HfMo2 in contact with Si(111) by ML-r²SCAN with HSE06 band edges (remark: this method failed a lab check) → electron barrier 0.33 eV